# Values estimated by a neural network (not simulated directly)

ML-r²SCAN run on Cs2PaW3O12 (space group R-3m) finished: absorptive part of the interband relative permittivity at 2 eV = 0.175
ML-r²SCAN run on Mg6Ni5 (space group Immm) finished: intensity reflection coefficient at 650 nm = 63.1 %
ML-r²SCAN run on La9Zn5Ni2BiP (space group P2/m) finished: g(EF) = 0.76 per eV per atom
ML-r2SCAN shifted to the HSE06 gap run on Mg2Na2F7 (space group P21/c) finished: real part of the complex refractive index at 589 nm = 1.46